Estimated by a model fitted to DFT

## film of cubic Nb(100) on cubic BN(110)
surrogate r2SCAN+rVV10 results
remark: this method failed a lab check: work of separation
work of separation: 2.4 J/m²

## Zr(0001) on Si-ended CoSi(111) (FeSi structure)
surrogate r2SCAN+rVV10 results
remark: this method has passed no lab check, and failed one on pairs that react
work of separation: 4.7 J/m²

## P63/mmc PtSn(10-11) on P-6m2 NbN(10-12)
surrogate r2SCAN+rVV10 results
work of separation: 3.7 J/m²

## film of cubic ScPtSb(100) on tetragonal Ca4P2O(001)
surrogate r2SCAN+rVV10 results
work of separation: 1.6 J/m²

## film of cubic Pb(100) on cubic V3Si(100)
surrogate r2SCAN+rVV10 results
work of separation: 2.2 J/m²

## Imm2 Cu2GeTe3(010) on Fm-3m HfC(100)
surrogate r2SCAN+rVV10 results
work of separation: 0.9 J/m²

## Pm-3m AuZn(110) on I4/mmm ZrH2(101)
surrogate r2SCAN+rVV10 results
work of separation: 2.1 J/m²

## Pnma AlO2H(100) on I4/mcm Ba3TiS5(001)
surrogate r2SCAN+rVV10 results
work of separation: 0.7 J/m²

## film of hexagonal Ti2AlC(0001) on cubic BaS(100)
surrogate r2SCAN+rVV10 results
remark: this method failed a lab check: work of separation
work of separation: 1.4 J/m²

## film of hexagonal Ta2GaC(0001) on trigonal Li2CeN2(0001)
surrogate r2SCAN+rVV10 results
remark: this method failed a lab check: work of separation
work of separation: 1.1 J/m²

## P213 CoSi(110) on Pbcn AlTaO4(010)
surrogate r2SCAN+rVV10 results
remark: this method failed a lab check: work of separation
work of separation: 1.1 J/m²

## I4/mmm ZrAl3(001) on Cmcm ZrSi2(010)
surrogate r2SCAN+rVV10 results
work of separation: 3 J/m²

## La-terminated La2SiO5(010) (X1 oxyorthosilicate type)/RuAl(110) interface
surrogate r2SCAN+rVV10 results
remark: this method failed a lab check: a work of adhesion's change between two substrates
work of separation: 1.2 J/m²

## film of cubic Ag(100) on trigonal CaZn2As2(10-11)
surrogate r2SCAN+rVV10 results
remark: this method failed a lab check: work of separation
work of separation: 1 J/m²

## film of tetragonal Nb3B2(111) on orthorhombic Cu3Sn(001)
surrogate r2SCAN+rVV10 results
work of separation: 3.4 J/m²

## film of hexagonal Ru(0001) on orthorhombic Ni2Ge(100)
surrogate r2SCAN+rVV10 results
work of separation: 3.6 J/m²

## film of tetragonal CuGaSe2(101) on cubic RbAu(110)
surrogate r2SCAN+rVV10 results
work of separation: 0.7 J/m²

## P-6m2 WN(0001) on R-3m Ba3As2O8(0001)
surrogate r2SCAN+rVV10 results
remark: this method failed a lab check: work of separation
work of separation: 0.8 J/m²

## Mo2N(100) (anti-anatase type)/Sb(0001) interface
surrogate r2SCAN+rVV10 results
remark: this method has passed no lab check, and failed one on pairs that react
work of separation: 1.5 J/m²

## film of rhombohedral KLaS2(10-14) on monoclinic ZrS3(001)
surrogate r2SCAN+rVV10 results
work of separation: 0.4 J/m²

## film of orthorhombic Cu2GeTe3(101) on cubic RuAl(111)
surrogate r2SCAN+rVV10 results
work of separation: 3.4 J/m²

## film of orthorhombic CsPbBr3(010) on trigonal SrZn2As2(10-11)
surrogate r2SCAN+rVV10 results
work of separation: 0.5 J/m²

## film of W(110) (Im-3m) on rhombohedral Pd20Te7(11-20)
surrogate r2SCAN+rVV10 results
work of separation: 4.1 J/m²

## film of tetragonal FeNi(001) on cubic Cs2PbCl6(100)
surrogate r2SCAN+rVV10 results
remark: this method failed a lab check: work of separation
work of separation: 0.5 J/m²

## film of cubic NbIr3(100) on hexagonal MoP(0001)
surrogate r2SCAN+rVV10 results
work of separation: 6.1 J/m²

## I4/mcm CuAl2(211) on F-43m CdSe(110)
surrogate r2SCAN+rVV10 results
remark: this method failed a lab check: work of separation
work of separation: 0.9 J/m²

## film of rhombohedral Al2O3(11-23) on cubic Ar(100)
surrogate r2SCAN+rVV10 results
work of separation: 0.2 J/m²

## Ce(001) on Mg-ended KMgF3(001) (cubic perovskite structure)
surrogate r2SCAN+rVV10 results
remark: this method failed a lab check: a work of adhesion's change between two substrates
work of separation: 0.7 J/m²

## film of hexagonal CdBr2(0001) [4H polytype] on cubic RbBr(100)
surrogate r2SCAN+rVV10 results
work of separation: 0.2 J/m²

## film of orthorhombic FeSe2(101) on orthorhombic SiSe2(110)
surrogate r2SCAN+rVV10 results
work of separation: 0.3 J/m²

## Fd-3m ScNi2(100) on P-3m1 BaMg2Bi2(10-11)
surrogate r2SCAN+rVV10 results
remark: this method failed a lab check: work of separation
work of separation: 1.7 J/m²

## film of tetragonal TaNi2(001) on rhombohedral Mo3Te4(10-11)
surrogate r2SCAN+rVV10 results
work of separation: 2.2 J/m²